Formula & Method & Work of adhesion W$_{adh}$ for rigid separation [J/m^2] \\
\hline
monolayer α-In2Se3 (tetrahedral In down) on Y(0001) & ML-r2SCAN+rVV10 & 5.8 \\